Values estimated by a neural network for real and hypothetical materials.

* GaN channel with an a-Zr$_{0.7}$Sr$_{0.3}$O$_{1.7}$ dielectric: ML-r2SCAN with hybrid band edges (remark: a learned potential made the glass; this method failed a lab check) conduction band lineup (Zr$_{0.7}$Sr$_{0.3}$O$_{1.7}$ measured from GaN) 1.73 eV
* SiGe channel with an a-B$_{0.7}$La$_{0.3}$O$_{1.5}$ dielectric: ML-r2SCAN with hybrid band edges (remark: a learned potential made the glass; this method failed a lab check) conduction band lineup (B$_{0.7}$La$_{0.3}$O$_{1.5}$ measured from SiGe) 3.22 eV
* amorphous B0.7Sc0.3O0.91N0.39 on 4H-SiC: ML-r2SCAN with hybrid band edges (remark: a learned potential made the glass; this method failed a lab check) conduction band lineup (B$_{0.7}$Sc$_{0.3}$O$_{0.91}$N$_{0.39}$ measured from 4H-SiC) 1.90 eV
* Ge channel with an a-Lu$_{0.6}$Sr$_{0.4}$O$_{0.79}$N$_{0.34}$ dielectric: ML-r2SCAN with hybrid band edges (remark: a learned potential made the glass; this method failed a lab check) conduction band lineup (Lu$_{0.6}$Sr$_{0.4}$O$_{0.79}$N$_{0.34}$ measured from Ge) 1.61 eV
* amorphous Hf1O1.71N0.19 on GaP: ML-r2SCAN with hybrid band edges (remark: a learned potential made the glass; this method failed a lab check) conduction band lineup (Hf$_{1}$O$_{1.71}$N$_{0.19}$ measured from GaP) 1.29 eV
* 4H-SiC channel with an a-Ta$_{0.8}$Si$_{0.2}$O$_{2.06}$Ti$_{0.23}$ dielectric: ML-r2SCAN with hybrid band edges (remark: a learned potential made the glass; this method failed a lab check) conduction band lineup (Ta$_{0.8}$Si$_{0.2}$O$_{2.06}$Ti$_{0.23}$ measured from 4H-SiC) 0.20 eV
* ML WSe$_{2}$ channel with an a-Ta$_{2}$Zr$_{2}$O$_{9}$ dielectric: ML-r2SCAN with hybrid band edges (remark: a learned potential made the glass; this method failed a lab check) conduction band lineup (Ta$_{2}$Zr$_{2}$O$_{9}$ measured from WSe$_{2}$) 0.59 eV
* ML MoSe$_{2}$ channel with an a-Zr$_{0.8}$Ga$_{0.2}$O$_{1.9}$ dielectric: ML-r2SCAN with hybrid band edges (remark: a learned potential made the glass; this method failed a lab check) conduction band lineup (Zr$_{0.8}$Ga$_{0.2}$O$_{1.9}$ measured from MoSe$_{2}$) 1.41 eV
* Si channel with an a-P$_{2}$O$_{3}$ dielectric: ML-r2SCAN with hybrid band edges (remark: a learned potential made the glass; this method failed a lab check) conduction band lineup (P$_{2}$O$_{3}$ measured from Si) 3.84 eV
* GaAs channel with an a-Si$_{0.8}$Tm$_{0.2}$O$_{1.9}$ dielectric: ML-r2SCAN with hybrid band edges (remark: a learned potential made the glass; this method failed a lab check; 4f levels left out) conduction band lineup (Si$_{0.8}$Tm$_{0.2}$O$_{1.9}$ measured from GaAs) 3.40 eV
* amorphous Lu0.8Zn0.2O1.4 on 4H-SiC: ML-r2SCAN with hybrid band edges (remark: a learned potential made the glass; this method failed a lab check) conduction band lineup (Lu$_{0.8}$Zn$_{0.2}$O$_{1.4}$ measured from 4H-SiC) -0.34 eV
* GaN channel with an a-Al$_{0.9}$Sc$_{0.1}$O$_{1.5}$ dielectric: ML-r2SCAN with hybrid band edges (remark: a learned potential made the glass; this method failed a lab check) conduction band lineup (Al$_{0.9}$Sc$_{0.1}$O$_{1.5}$ measured from GaN) 2.54 eV
* ML MoS$_{2}$ channel with an a-Ba$_{0.8}$Be$_{0.2}$O dielectric: ML-r2SCAN with hybrid band edges (remark: a learned potential made the glass; this method failed a lab check) conduction band lineup (Ba$_{0.8}$Be$_{0.2}$O$_{1}$ measured from MoS$_{2}$) 2.96 eV
* InAs channel with an a-SiO$_{2}$ dielectric: ML-r2SCAN with hybrid band edges (remark: a learned potential made the glass; this method failed a lab check) conduction band lineup (SiO$_{2}$ measured from InAs) 5.10 eV
* amorphous Al2Ti2O7 on SiGe: ML-r2SCAN with hybrid band edges (remark: a learned potential made the glass; this method failed a lab check) conduction band lineup (Al$_{2}$Ti$_{2}$O$_{7}$ measured from SiGe) 0.88 eV
* amorphous Ti0.8Al0.2O1.9 on 4H-SiC: ML-r2SCAN with hybrid band edges (remark: a learned potential made the glass; this method failed a lab check) conduction band lineup (Ti$_{0.8}$Al$_{0.2}$O$_{1.9}$ measured from 4H-SiC) -0.31 eV
* GaN channel with an a-Sr$_{0.7}$Sc$_{0.3}$O$_{1.15}$ dielectric: ML-r2SCAN with hybrid band edges (remark: a learned potential made the glass; this method failed a lab check) conduction band lineup (Sr$_{0.7}$Sc$_{0.3}$O$_{1.15}$ measured from GaN) 1.44 eV
* InGaP$_{2}$ channel with an a-Be$_{0.8}$Hf$_{0.2}$O$_{1.2}$ dielectric: ML-r2SCAN with hybrid band edges (remark: a learned potential made the glass; this method failed a lab check) conduction band lineup (Be$_{0.8}$Hf$_{0.2}$O$_{1.2}$ measured from InGaP$_{2}$) 2.82 eV
* SiGe channel with an a-Y$_{0.9}$Ca$_{0.1}$O$_{1.9}$ dielectric: ML-r2SCAN with hybrid band edges (remark: a learned potential made the glass; this method failed a lab check) conduction band lineup (Y$_{0.9}$Ca$_{0.1}$O$_{1.9}$ measured from SiGe) 2.03 eV
* 4H-SiC channel with an a-Sr$_{0.7}$Si$_{0.3}$O$_{1.3}$ dielectric: ML-r2SCAN with hybrid band edges (remark: a learned potential made the glass; this method failed a lab check) conduction band lineup (Sr$_{0.7}$Si$_{0.3}$O$_{1.3}$ measured from 4H-SiC) 0.56 eV
* 4H-SiC channel with an a-Ge$_{0.7}$Zr$_{0.3}$O$_{2}$ dielectric: ML-r2SCAN with hybrid band edges (remark: a learned potential made the glass; this method failed a lab check) conduction band lineup (Ge$_{0.7}$Zr$_{0.3}$O$_{2}$ measured from 4H-SiC) 0.41 eV
* 4H-SiC channel with an a-Ta$_{0.9}$Hf$_{0.1}$O$_{2.45}$ dielectric: ML-r2SCAN with hybrid band edges (remark: a learned potential made the glass; this method failed a lab check) conduction band lineup (Ta$_{0.9}$Hf$_{0.1}$O$_{2.45}$ measured from 4H-SiC) 0.37 eV
* ML MoS$_{2}$ channel with an a-Mg$_{0.7}$Zr$_{0.3}$O$_{1.3}$ dielectric: ML-r2SCAN with hybrid band edges (remark: a learned potential made the glass; this method failed a lab check) conduction band lineup (Mg$_{0.7}$Zr$_{0.3}$O$_{1.3}$ measured from MoS$_{2}$) 3.05 eV
* 4H-SiC channel with an a-Er$_{0.7}$Zn$_{0.3}$O$_{1.35}$ dielectric: ML-r2SCAN with hybrid band edges (remark: a learned potential made the glass; this method failed a lab check; 4f levels left out) conduction band lineup (Er$_{0.7}$Zn$_{0.3}$O$_{1.35}$ measured from 4H-SiC) -0.54 eV
* amorphous Al0.5La0.5O1.29N0.14 on monolayer WSe2: ML-r2SCAN with hybrid band edges (remark: a learned potential made the glass; this method failed a lab check) conduction band lineup (Al$_{0.5}$La$_{0.5}$O$_{1.29}$N$_{0.14}$ measured from WSe$_{2}$) 2.51 eV
* SiGe channel with an a-Ge$_{0.7}$Si$_{0.3}$O$_{2}$ dielectric: ML-r2SCAN with hybrid band edges (remark: a learned potential made the glass; this method failed a lab check) conduction band lineup (Ge$_{0.7}$Si$_{0.3}$O$_{2}$ measured from SiGe) 1.58 eV
* SiGe$_{3}$ channel with an a-Ti$_{0.9}$Tb$_{0.1}$O$_{1.95}$ dielectric: ML-r2SCAN with hybrid band edges (remark: a learned potential made the glass; this method failed a lab check; 4f levels left out) conduction band lineup (Ti$_{0.9}$Tb$_{0.1}$O$_{1.95}$ measured from SiGe$_{3}$) 0.82 eV
* ML MoSe$_{2}$ channel with an a-Ga$_{0.7}$Zr$_{0.3}$O$_{1.65}$ dielectric: ML-r2SCAN with hybrid band edges (remark: a learned potential made the glass; this method failed a lab check) conduction band lineup (Ga$_{0.7}$Zr$_{0.3}$O$_{1.65}$ measured from MoSe$_{2}$) 0.55 eV
* amorphous Nd2Mg2O5 on 4H-SiC: ML-r2SCAN with hybrid band edges (remark: a learned potential made the glass; this method failed a lab check; 4f levels left out) conduction band lineup (Nd$_{2}$Mg$_{2}$O$_{5}$ measured from 4H-SiC) -0.05 eV
* InAs channel with an a-Ba$_{0.6}$Si$_{0.4}$O$_{1.2}$N$_{0.13}$ dielectric: ML-r2SCAN with hybrid band edges (remark: a learned potential made the glass; this method failed a lab check) conduction band lineup (Ba$_{0.6}$Si$_{0.4}$O$_{1.2}$N$_{0.13}$ measured from InAs) 3.25 eV
* GaN channel with an a-Sc$_{0.5}$P$_{0.5}$O$_{1.22}$N$_{0.52}$ dielectric: ML-r2SCAN with hybrid band edges (remark: a learned potential made the glass; this method failed a lab check) conduction band lineup (Sc$_{0.5}$P$_{0.5}$O$_{1.22}$N$_{0.52}$ measured from GaN) 2.68 eV
* 4H-SiC channel with an a-Ta$_{0.6}$In$_{0.4}$O$_{2.1}$ dielectric: ML-r2SCAN with hybrid band edges (remark: a learned potential made the glass; this method failed a lab check) conduction band lineup (Ta$_{0.6}$In$_{0.4}$O$_{2.1}$ measured from 4H-SiC) -0.22 eV